Estimated by a model fitted to DFT

{"formula": "indium monosulfide (100) (Pnnm)/calcium hydride bromide (001) (P4/nmm) interface", "xc": "ML-estimated r²SCAN+rVV10", "work of separation [J/m^2]": 0.23}
{"formula": "thulium oxysulfide (01-11) (P-3m1)/XeIF7(001) (I4/m) interface", "xc": "ML-estimated r²SCAN+rVV10", "work of separation [J/m^2]": 0.47}